Machine-learning estimates for materials that may not exist (not calculations)

I-4 Ni3P(110) on Fm-3m ZrO2(111) | ML-r²SCAN+rVV10 with HSE06 band edges (remark: this method failed a lab check) | electron barrier 1.51 eV
NbAs(001) [I41md]/PbTiO3(100) [P4mm] interface | ML-r²SCAN+rVV10 with HSE06 band edges (remark: this method failed a lab check) | electron barrier 0.31 eV
NiSi2(110) [Fm-3m]/PbZrO3(001) [Pbam] interface | ML-r²SCAN+rVV10 with HSE06 band edges (remark: this method failed a lab check) | electron barrier 0.87 eV
Mo(100) [Im-3m]/CdGeAs2(101) [I-42d] interface | ML-r²SCAN+rVV10 with HSE06 band edges (remark: this method failed a lab check) | electron barrier 0.23 eV
CoGa3(001) [P42/mnm]/CaCO3(10-11) [R-3c] interface | ML-r²SCAN+rVV10 with HSE06 band edges (remark: this method failed a lab check) | electron barrier 3.15 eV
La(0001) [P63/mmc]/CsBr(110) [Pm-3m] interface | ML-r²SCAN+rVV10 with HSE06 band edges (remark: this method failed a lab check) | electron barrier 1.11 eV
ZrB12(110) [Fm-3m]/SrCuAs(0001) [P63/mmc] interface | ML-r²SCAN+rVV10 with HSE06 band edges (remark: this method failed a lab check) | electron barrier 0.80 eV
Ta2B(001) [I4/mcm]/MgMoN2(10-12) [P63/mmc] interface | ML-r²SCAN+rVV10 with HSE06 band edges (remark: this method failed a lab check) | electron barrier 1.05 eV
BaNbO3(100) [Pm-3m]/Ca3PN(100) [Pm-3m] interface | ML-r²SCAN+rVV10 with HSE06 band edges (remark: this method failed a lab check) | electron barrier 0.73 eV
Pt2Si(100) [I4/mmm]/CaO(100) [Fm-3m] interface | ML-r²SCAN+rVV10 with HSE06 band edges (remark: this method failed a lab check) | electron barrier 2.81 eV
P63/mmc Tm(0001) on Cmc21 Bi2SiO5(100) | ML-r²SCAN+rVV10 with HSE06 band edges (remark: this method failed a lab check; 4f levels left out) | electron barrier 1.09 eV
PtGe(101) [Pnma]/CdCN2(01-12) [R-3m] interface | ML-r²SCAN+rVV10 with HSE06 band edges (remark: this method failed a lab check) | electron barrier 2.23 eV
CuTe(001) [Pmmn]/GaF3(01-12) [R-3c] interface | ML-r²SCAN+rVV10 with HSE06 band edges (remark: this method failed a lab check) | electron barrier 0.34 eV
Ti5Se4(110) [I4/m]/Ca2Sn(001) [Pnma] interface | ML-r²SCAN+rVV10 with HSE06 band edges (remark: this method failed a lab check) | electron barrier 0.66 eV
K(110) [Im-3m]/Y3GaO6(110) [Cmc21] interface | ML-r²SCAN+rVV10 with HSE06 band edges (remark: this method failed a lab check) | electron barrier 1.07 eV
YIr2(111) [Fd-3m]/MgF2(100) [P42/mnm] interface | ML-r²SCAN+rVV10 with HSE06 band edges (remark: this method failed a lab check) | electron barrier 2.17 eV